Estimated by a model fitted to DFT

According to ML-estimated r2SCAN+rVV10, a Pm-3m YPd<sub>3</sub>(110)/R-3m B(11-20) stack (remark: this method failed a lab check: work of separation) has a work of separation of 3.17 J/m^2. At the ML-estimated r2SCAN+rVV10 level, Pn-3m SiC2N4(110) on P21/c LaTaO4(001) shows a work of separation of 0.77 J/m^2. At the ML-estimated r2SCAN+rVV10 level, La(001) deposited on BiOCl(001) (remark: this method failed a lab check: a work of adhesion's change between two substrates) shows a work of separation of 1 J/m^2. At the ML-estimated r2SCAN+rVV10 level, a Fm-3m CaSe(100)/R-3c AlF<sub>3</sub>(0001) stack shows a work of separation of 0.37 J/m^2.